Surrogate-model predictions

- Cmcm ZrSi(001) on I4/mcm Mo₂B(101): ML-estimated r2SCAN+rVV10 work of separation 4.5 J m⁻²
- I4̄2d ZnGeAs₂(101) on P4₂/mnm MnO₂(110): ML-estimated r2SCAN+rVV10 work of separation 1.1 J m⁻²
- Fm3̄m La(100) on Cmcm DyCl₃(001): ML-estimated r2SCAN+rVV10 (remark: this method failed a lab check: work of separation) work of separation 1.4 J m⁻²
- P6/mmm LaGa₂(101̄2) on Pm3̄m Na₃OCl(100): ML-estimated r2SCAN+rVV10 (remark: this method failed a lab check: work of separation) work of separation 1.7 J m⁻²
- Pm3̄m Ni₃Si(100) on Fddd TiSi₂(001): ML-estimated r2SCAN+rVV10 work of separation 5.1 J m⁻²
- Pm3̄n Nb₃Te(100) on P2₁/m HfS₃(001): ML-estimated r2SCAN+rVV10 (remark: this method failed a lab check: work of separation) work of separation 2.3 J m⁻²
- Pm3̄m ZrIr₃(111) on P2₁2₁2₁ Rb₂S₅(001): ML-estimated r2SCAN+rVV10 (remark: this method failed a lab check: work of separation) work of separation 2.1 J m⁻²
- Fm3̄m Au(111) on Pmmn TaNi₃(100): ML-estimated r2SCAN+rVV10 work of separation 3.5 J m⁻²
- Pm3̄m TbHg(111) on Fm3̄m Al(100): ML-estimated r2SCAN+rVV10 work of separation 2.2 J m⁻²
- Pnma LaBO3(101) on I23 Bi12GeO20(100): ML-estimated r2SCAN+rVV10 work of separation 0.8 J m⁻²
- Pbcn FeAl₃Si₂(001) on Fddd TiGe₂(010): ML-estimated r2SCAN+rVV10 work of separation 2.3 J m⁻²
- P-4m2 InGaP2(100) [zincblende (110)] on I-42d SiO2(100): ML-estimated r2SCAN+rVV10 work of separation 1.4 J m⁻²